These calculated values have been blurred a little, so none is exact

approximate HSE06 predicts that a carbon–vacancy defect pair (C$_\text{Al}$–V$_\text{Al}$) in corundum (Al$_{2}$O$_{3}$) (remark: v_Al(+2) can rearrange into a lower defect; the host may rearrange around v_Al(+2); v_Al can rearrange into a lower defect) has an association energy for (C$_\text{Al}$–V$_\text{Al}$)$^{+3}$ formed from C$_\text{Al}^{+1}$ + V$_\text{Al}^{+2}$ (positive means attraction) of 0.74 eV. approximate HSE06 predicts that a silicon–zinc defect pair (Si$_\text{In}$–Zn$_\text{In}$) in cubic In$_{2}$O$_{3}$ has an association energy for (Si$_\text{In}$–Zn$_\text{In}$)$^{0}$ formed from Si$_\text{In}^{+1}$ + Zn$_\text{In}^{-1}$ (positive means attraction) of 0.57 eV. approximate HSE06 predicts that a rhenium–vacancy defect pair (Re$_\text{W}$–V$_\text{W}$) in 2H-WS$_{2}$ (remark: the donor level of Re_W is probably too deep) has an association energy for (Re$_\text{W}$–V$_\text{W}$)$^{-2}$ formed from Re$_\text{W}^{0}$ + V$_\text{W}^{-2}$ (positive means attraction) of 1.15 eV. approximate HSE06 gives a boron–gallium defect pair (B$_\text{Si}$–Ga$_\text{Si}$) in zinc-blende SiGe (space group F$\bar{4}$3m, #216) (an ordered alloy) (remark: B_Si–Ga_Si(-2) can rearrange into a lower defect; B_Si(-1) can rearrange into a lower defect) an association energy for (B$_\text{Si}$–Ga$_\text{Si}$)$^{-2}$ formed from B$_\text{Si}^{-1}$ + Ga$_\text{Si}^{-1}$ (positive means attraction) of -0.53 eV. approximate HSE06 gives a sulfur–vacancy defect pair (S$_\text{C}$–V$_\text{C}$) in 4H-SiC an association energy for (S$_\text{C}$–V$_\text{C}$)$^{+1}$ formed from S$_\text{C}^{+1}$ + V$_\text{C}^{0}$ (positive means attraction) of 2.09 eV. approximate HSE06 predicts that Hf on Zr's site next to a vacancy of O in monoclinic ZrO2 (space group P21/c) has an association energy for (Hf$_\text{Zr}$–V$_\text{O}$)$^{-1}$ formed from Hf$_\text{Zr}^{0}$ + V$_\text{O}^{-1}$ (positive means attraction) of 0.04 eV. approximate HSE06 gives an oxygen–vacancy defect pair (O$_\text{N}$–V$_\text{N}$) in h-BN (remark: O_N–v_N can rearrange into a lower defect) an association energy for (O$_\text{N}$–V$_\text{N}$)$^{+2}$ formed from O$_\text{N}^{+1}$ + V$_\text{N}^{+1}$ (positive means attraction) of -1.79 eV. approximate HSE06 gives a strontium–fluorine defect pair (Sr$_\text{Hf}$–F$_\text{i}$) in baddeleyite-type HfO$_{2}$ (remark: Sr_Hf–F_i(-1) can rearrange into a lower defect; the host may rearrange around Sr_Hf–F_i(-1); Sr_Hf–F_i can rearrange into a lower defect; the host may rearrange around Sr_Hf(0); F_i can rearrange into a lower defect) an association energy for (Sr$_\text{Hf}$–F$_\text{i}$)$^{-1}$ formed from Sr$_\text{Hf}^{0}$ + F$_\text{i}^{-1}$ (positive means attraction) of 2.51 eV. approximate HSE06 predicts that Fe on Ga's site next to a vacancy of Ga in wurtzite GaN (space group P63mc) has an association energy for neutral defects (positive means attraction) of 0.55 eV. approximate HSE06 gives a platinum–carbon defect pair (Pt$_\text{Si}$–C$_\text{i}$) in Si (remark: Pt_Si–C_i(0) can rearrange into a lower defect; the host may rearrange around Pt_Si–C_i(0); Pt_Si–C_i can rearrange into a lower defect) an association energy for (Pt$_\text{Si}$–C$_\text{i}$)$^{0}$ formed from Pt$_\text{Si}^{0}$ + C$_\text{i}^{0}$ (positive means attraction) of 1.51 eV. approximate HSE06 predicts that a hafnium–vacancy defect pair (Hf$_\text{Ga}$–V$_\text{O}$) in β-Ga$_{2}$O$_{3}$ (space group C2/m, #12) has an association energy for (Hf$_\text{Ga}$–V$_\text{O}$)$^{+1}$ formed from Hf$_\text{Ga}^{+1}$ + V$_\text{O}^{0}$ (positive means attraction) of -0.74 eV. approximate HSE06 predicts that Al on Mg's site next to B on Mg's site in MgO (space group Fm-3m) (remark: Al_Mg–B_Mg can rearrange into a lower defect) has an association energy for E$_{F}$ = E$_{v}$ + E$_{g}$/2 (positive means attraction) of 0.12 eV. approximate HSE06 gives a germanium–oxygen defect pair (Ge$_\text{C}$–O$_\text{C}$) in diamond (C) an association energy for neutral defects (positive means attraction) of 1.6 eV. approximate HSE06 gives a nitrogen–tungsten defect pair (N$_\text{O}$–W$_\text{In}$) in ZnGaInO$_{4}$ (space group P2/m, #10) (an ordered alloy) an association energy for n-type limit, E$_{F}$ = E$_{c}$ (positive means attraction) of 0.5 eV. approximate HSE06 predicts that a beryllium–carbon defect pair (Be$_\text{Ga}$–C$_\text{As}$) in GaAs has an association energy for neutral defects (positive means attraction) of -0.24 eV. approximate HSE06 predicts that C on N's site next to N on O's site in Si2N2O (space group Cmc21) has an association energy for (C$_\text{N}$–N$_\text{O}$)$^{+1}$ formed from C$_\text{N}^{0}$ + N$_\text{O}^{+1}$ (positive means attraction) of 0.46 eV. approximate HSE06 predicts that Al on Zr's site next to N on O's site in HfZrO4 (space group Pc) (an ordered alloy) has an association energy for n-type limit, E$_{F}$ = E$_{c}$ (positive means attraction) of -0.2 eV. approximate HSE06 predicts that a vacancy–hydrogen defect pair (V$_\text{Ti}$–H$_\text{i}$) in anatase TiO$_{2}$ (remark: the host may rearrange around v_Ti–H_i(+1); the host may rearrange around v_Ti(0)) has an association energy for (V$_\text{Ti}$–H$_\text{i}$)$^{+1}$ formed from V$_\text{Ti}^{0}$ + H$_\text{i}^{+1}$ (positive means attraction) of 0.66 eV. approximate HSE06 gives a carbon–fluorine defect pair (C$_\text{O}$–F$_\text{i}$) in alpha-quartz SiO$_{2}$ (space group P3$_{2}$21, #154) (remark: C_O–F_i can rearrange into a lower defect; F_i can rearrange into a lower defect) an association energy for neutral defects (positive means attraction) of 4.26 eV. approximate HSE06 gives Be on Al's site next to C on N's site in wurtzite AlN (space group P63mc) an association energy for (Be$_\text{Al}$–C$_\text{N}$)$^{0}$ formed from Be$_\text{Al}^{0}$ + C$_\text{N}^{0}$ (positive means attraction) of 1.26 eV. approximate HSE06 gives a calcium–nitrogen defect pair (Ca$_\text{La}$–N$_\text{O}$) in rhombohedral AlLaO$_{3}$ an association energy for n-type limit, E$_{F}$ = E$_{c}$ (positive means attraction) of -0.37 eV. approximate HSE06 gives a carbon–tungsten defect pair (C$_\text{S}$–W$_\text{Mo}$) in 2H-MoS$_{2}$ (space group P6$_{3}$/mmc, #194) an association energy for (C$_\text{S}$–W$_\text{Mo}$)$^{-1}$ formed from C$_\text{S}^{-1}$ + W$_\text{Mo}^{0}$ (positive means attraction) of 0.45 eV. approximate HSE06 predicts that a beryllium–magnesium defect pair (Be$_\text{In}$–Mg$_\text{In}$) in InP has an association energy for n-type limit, E$_{F}$ = E$_{c}$ (positive means attraction) of -0.05 eV. approximate HSE06 gives a boron–lanthanum defect pair (B$_\text{Si}$–La$_\text{Hf}$) in hafnon (HfSiO$_{4}$) (remark: the host may rearrange around B_Si–La_Hf(+1)) an association energy for p-type limit, E$_{F}$ = E$_{v}$ (positive means attraction) of 0.82 eV. approximate HSE06 gives a phosphorus–phosphorus defect pair (P$_\text{Si}$–P$_\text{Si}$) in β-Si$_{3}$N$_{4}$ an association energy for (P$_\text{Si}$–P$_\text{Si}$)$^{0}$ formed from P$_\text{Si}^{-1}$ + P$_\text{Si}^{+1}$ (positive means attraction) of 1.17 eV. approximate HSE06 gives an yttrium–yttrium defect pair (Y$_\text{Sn}$–Y$_\text{Sn}$) in alpha-SnO (space group P4/nmm, #129) an association energy for (Y$_\text{Sn}$–Y$_\text{Sn}$)$^{0}$ formed from Y$_\text{Sn}^{+1}$ + Y$_\text{Sn}^{+1}$ + 2 e⁻ (positive means attraction) of 0.84 eV.